Estimates, from a fitted model

# ML-estimated direct gap [electronvolts]; ML-estimated band gap [eV]; ML-estimated high-frequency dielectric constant
RbIn5S8: 2.71 2.19 6.1
Ca9TiO11: 5.37 4.85 3.56
Ge0.14Ba0.86S: 3.07 2.94 4.94
Li9N0.9S3.1: 3.62 3.16 4.01
La0.48Fe1.52O3: 2.36 2.06 5.2
SrGa2S4: 4.16 3.98 4.85
Ba2YNbS6: 1.53 1.49 7.2
LaHCl2: 5.90 6.04 3.66